# ML estimates for possibly hypothetical materials

According to ML-r2SCAN meta-GGA, amorphous La68Si32 oxynitride with 24% N (remark: a learned potential made the glass) has a predicted band gap including tail states of 3.07 eV. At the ML-HSE06 hybrid DFT level, amorphous Si61Sr25Ta14 oxynitride with 35% N (remark: a learned potential made the glass) shows a predicted band gap including tail states of 3.75 eV.